Wherever a method is named below, the value is a machine-learned estimate of what it would give, not a calculation or measurement. Some random noise has been added.

In this work, the segregation energy (negative when the best interface site is more stable than a site inside the semiconductor) for a single zinc atom replacing Si at an interface site in the Hf4CuSi4 (relaxed from COD 7213544)/Si(110) stack (remark: an idealized interface) at the estimated r2SCAN level is about -2.3 eV.
Checked the estimated r2SCAN segregation energy for beryllium substituting for Si at the interface of Si(001) with an overlayer of Os (remark: an idealized interface) and got -2.4 eV.
When a single titanium interstitial at the interface that Si(110) forms with Y (remark: an idealized interface) is treated with estimated r2SCAN, the interfacial segregation energy (energy at the preferred interface site, taking the semiconductor interior as zero) is -2.7 eV.
For cobalt at an interstitial site at the Cu/SiGe(110) interface (remark: an idealized interface), the dopant segregation energy (positive if the dopant prefers the semiconductor interior to every interface site) at the estimated r2SCAN level of theory is -1.83 eV.
For the dopant segregation energy of the Pt_i defect at the plane of contact between YIn3 (relaxed from COD 1539399) and Si(001) (remark: an idealized interface), estimated r2SCAN yields -3.3 eV.
With exchange and correlation described by estimated r2SCAN, the segregation energy for interstitial oxygen at the plane of contact between ScCu2Ga (relaxed from COD 1524876) and Ge(001) (remark: an idealized interface) is -2.6 eV.
Estimated r2SCAN predicts the segregation energy (best interface site versus semiconductor bulk, negative values favour pile-up) for the amorphous Y0.8Al0.2O1.5/Si(001) heterointerface hosting interstitial manganese (remark: an idealized interface; a learned potential made the glass) to be 0.3 eV.
Within estimated r2SCAN, the dopant segregation energy (best interface site relative to the semiconductor interior, negative if the interface is preferred) for interstitial nitrogen at the interface of amorphous Nb0.9Ti0.1O2.45 on SiGe(001) (remark: an idealized interface; a learned potential made the glass) comes to about -1.4 eV.
Using estimated r2SCAN, we find that the dopant segregation energy (best interface site relative to the semiconductor interior, negative if the interface is preferred) for one sodium atom in an interstitial position where Ni meets Si(001) (remark: an idealized interface) is -2.59 eV.
When the Y5Ge3/Si(111) heterointerface hosting selenium occupying one Si site (remark: an idealized interface) is treated with estimated r2SCAN, the bulk-to-interface segregation energy is about -3.26 eV.
